| Formula | Method | Remark | Barrier height ΦBp [eV] |
|---|---|---|---|
| Fd-3m PrPt2(110) on F-43m AlP(110) | ML-r²SCAN+rVV10 with HSE06 band edges | this method failed a lab check; 4f levels left out | 1.4 |
| Fm-3m HoS(100) deposited on Cm ScAl3N4(010) [wurtzite (11-20)] | ML-r²SCAN+rVV10 with HSE06 band edges | this method failed a lab check; 4f levels left out | 3.5 |
| Pm-3m ZrIr3(100) deposited on I-4 Cu2ZnSnS4(100) | ML-r²SCAN+rVV10 with HSE06 band edges | this method failed a lab check | 0.8 |
| P-3m1 SiTe2(0001) deposited on F-43m ZnS(110) | ML-r²SCAN+rVV10 with HSE06 band edges | this method failed a lab check | 1.6 |
| P63/mmc NbSe2(0001) on F-43m GaSb(110) | ML-r²SCAN+rVV10 with HSE06 band edges | this method failed a lab check | 0.0 |
| P4/mbm Mo3B2(201) on Ia-3 AgSbF6(110) | ML-r²SCAN+rVV10 with HSE06 band edges | this method failed a lab check | 2.6 |
| Ccce AuSn4(001) deposited on P-4m2 Ga2AsP(100) [zincblende (110)] | ML-r²SCAN+rVV10 with HSE06 band edges | this method failed a lab check | 0.6 |
| I4/mmm Mn3Ga(001) on P63/mmc Al5C3N(0001) | ML-r²SCAN+rVV10 with HSE06 band edges | this method failed a lab check | 1.7 |